At the ML-HSE06 + SOC level, the junction between In$_{0.25}$Ga$_{0.75}$As$_{0.125}$P$_{0.875}$ and GaAs$_{0.9375}$P$_{0.0625}$ (substrate: Ge(110)) (remark: this method failed a lab check) shows a hole barrier from In$_{0.25}$Ga$_{0.75}$As$_{0.125}$P$_{0.875}$ into GaAs$_{0.9375}$P$_{0.0625}$ of -0.34 eV.

According to an ML model of the study of a defect (r²SCAN, against HSE06's band edges, with one trapped carrier's self-interaction removed), interstitial I in HfTiO4 in P-1 (remark: further charges may be stable) has a formation energy of the defect with the Fermi level at mid-gap, under growth conditions that favour it of 6.80 eV.

According to ML-r2SCAN, the (0001) surface of HfMo2O8 in P-31c (from the bulk band edges) has a VBM depth below vacuum of 9.33 eV.

At the ML-r2SCAN level, the (100) face of BaSr$_2$MgSi$_2$O$_8$ in No. 2 (from the bulk band edges) shows a VBM depth below vacuum of 6.51 eV.

At the ML model of a dielectric-dependent hybrid + SOC level, SrSnO3/LaGaO3 on KTa0.5Sb0.5O3(001) (remark: this method failed a lab check) shows a hole barrier from SrSnO$_3$ into LaGaO$_3$ of -0.65 eV.

At the ML-DD-RSH-CAM level, Zr incorporated on the Sc sublattice (Zr$_\text{Sc}$) in ZnSc$_2$S$_4$ in No. 227 (remark: further charges may be stable) shows a (1+/0) defect level above the top of the valence band of 1.98 eV.

At the ML-r2SCAN level, Bi$_3$AsO$_7$ in No. 20 shows a compression modulus of 120 GPa.

At the ML-r²SCAN with hybrid band edges level, amorphous In0.7Be0.3O1.35 on 4H-SiC (remark: a learned potential made the glass; this method failed a lab check) shows an electron barrier from 4H-SiC into In$_{0.7}$Be$_{0.3}$O$_{1.35}$ of -1.85 eV.